Estimates, from a fitted model

# ML-estimated Debye characteristic temperature [K]; ML-estimated ΔH_f [eV per atom]; ML-estimated atomic volume [Å³]; ML-estimated bulk modulus [GPa]
Cd$_2$Fe$_2$NiSe$_2$O$_2$ | 216 -0.84 16.30 73
KMnI$_3$ | 121 -1.16 37.5 14.7
Ge3PdPr2 | 290 -0.93 21.9 86
PrSP | 337 -1.78 22.0 82
NdZr$_3$Si$_3$Mo$_6$S$_{11}$ | 364 -1.14 18.38 105
ZrIrBi | 253 -0.81 21.6 149
W0.6Mo0.4 | 402 -0.04 15.67 295
NiPb$_2$ | 166 -0.02 21.4 71
Mo$_3$B$_7$ | 800 -0.42 8.60 297
YbGe$_2$Au | 210 -0.54 19.82 88
YAgAl | 297 -0.46 21.2 81
Nd0.9Sr0.1CoO3 (Imma) | 474 -2.57 10.99 176
Li2CdSb | 237 -0.52 19.81 37.8
TbGe2Pd1.97Au0.03 | 273 -0.82 17.98 121
Li$_{0.95}$Ag$_{0.05}$VS$_2$ | 403 -1.28 15.41 72
BaNi$_{12}$Br$_6$ (R-3m) | 240 -0.50 17.65 58